Formula; Symmetry; Method; Remark; Result
V₃Pt(310) slab; Pm3̄n, No. 223; ML-DFT-r2SCAN; -; work function 4.2 eV
PdBi₂/AlGaN₂(0001̄) metal-semiconductor junction; -; ML-DFT-r2SCAN; -; interface energy 2.1 J/m²
β-Al₁.₂₅In₀.₂₅Ga₀.₅O₃–β-(Al₀.₇₅Ga₀.₂₅)₂O₃ heterointerface, (2̄01) orientation, at the in-plane lattice constant of β-AlIn₀.₅Ga₀.₅O₃; -; an ML model of a dielectric-dependent hybrid + SOC; this method failed a lab check; electron barrier from the first layer into the second 0.4 eV
RuSi(110) [P2₁3]/CaAl₄O₇(100) [C2/c] stack; -; ML-r2SCAN+rVV10 with HSE06 band edges; -; valence offset (film less substrate) 3.5 eV